The following values are all machine-learning estimates of the named functional's results, rather than calculations or measurements. Some random noise has been added.

[ML-predicted r2SCAN] The energy of segregation (dopant at the optimal interface site minus dopant in the semiconductor) for an interface between NiSi2 (fluorite type) and Ge(111) containing an interstitial Nb atom (remark: an idealized interface) is -4.0 eV.
Evaluating the dopant segregation energy for the Sn_Si substitutional defect in the interfacial region of Nb/SiGe(110) (remark: an idealized interface) with ML-predicted r2SCAN gives about -0.63 eV.
For the segregation energy per atom (most stable interface position minus a position inside the semiconductor) for one B atom in place of a host Si atom at the interface of amorphous Al2Ti2O7 on Si(001) (remark: an idealized interface; a learned potential made the glass), the ML-predicted r2SCAN value is -0.22 eV.
Within the ML-predicted r2SCAN approximation, the dopant segregation energy (positive if the dopant prefers the semiconductor interior to every interface site) for a single Zn interstitial at the junction of amorphous In0.8Nb0.2O1.7 and Si(001) (remark: an idealized interface; a learned potential made the glass) takes the value about -1.9 eV.
[ML-predicted r2SCAN] The interfacial dopant segregation energy for the Co_i defect at the interface of NbNi3 (relaxed from COD 1522733) on Ge(111) (remark: an idealized interface) is -1.77 eV.
The value we adopt for the ML-predicted r2SCAN segregation energy (best interface site versus semiconductor bulk, negative values favour pile-up) of a single Al atom replacing Si at the interface that Si(111) forms with TiCu2Al (remark: an idealized interface) is -1.64 eV.
The predicted interface segregation energy (lowest-energy interface site minus semiconductor bulk site) for a single Ti interstitial located at the Ge(001)/Ru boundary (remark: an idealized interface), using ML-predicted r2SCAN, is -2.31 eV.
The minimum segregation energy (interface minus semiconductor interior, at the most favourable site) for one Mo atom in an interstitial position where amorphous SiO1.22N0.52 meets Si(001) (remark: an idealized interface; a learned potential made the glass), according to ML-predicted r2SCAN, is about -0.1 eV.
Note on Be at a site normally held by Ge at the boundary between Ge(111) and a film of Ta (bcc) (remark: an idealized interface): dopant segregation energy (positive if the dopant prefers the semiconductor interior to every interface site) with ML-predicted r2SCAN is 0.11 eV.
Based on ML-predicted r2SCAN, the minimum segregation energy (interface minus semiconductor interior, at the most favourable site) for interstitial Li at the interface that Si(001) forms with BaSi6 (remark: an idealized interface) is estimated at -0.1 eV.
This section concerns interstitial N at the interface of Si(001) with an overlayer of BaGe6 (remark: an idealized interface), whose segregation energy per dopant atom in ML-predicted r2SCAN is -2.0 eV.
At the ML-predicted r2SCAN level, the dopant segregation energy for an extra Sc atom between lattice sites in the interfacial region of amorphous Tm0.7Al0.3O0.91N0.39/SiGe3(001) (remark: an idealized interface; a learned potential made the glass) is about -5.3 eV.
Property: segregation energy (final minus initial energy as the dopant leaves the semiconductor interior for the best interface site); system: substitutional P on the Si site located at the Si(001)/amorphous Zr0.9Y0.1O1.95 boundary (remark: an idealized interface; a learned potential made the glass); ML-predicted r2SCAN value: -0.6 eV.
The value we adopt for the ML-predicted r2SCAN segregation energy per atom (most stable interface position minus a position inside the semiconductor) of an interstitial Ti atom at the interface of ScGa2 (relaxed from COD 1523235) on Si(001) (remark: an idealized interface) is -0.95 eV.
The ML-predicted r2SCAN prediction for the segregation energy per dopant atom of an interface between RhGe and SiGe(110) containing one Sb atom in place of a host Si atom (remark: an idealized interface) is -1.68 eV.
